Task: estimate the ML-r2SCAN result for Ni as a dilute alloying solute in bcc molybdenum.
Answer: ΔH_sol (elemental solute reference) 0.87 eV

Task: estimate the ML-r2SCANh result for rhombohedral scandium iron oxide (Sc₃FeO₆) in R-3, rhombohedral.
Answer: ΔH_f -3.38 eV atom⁻¹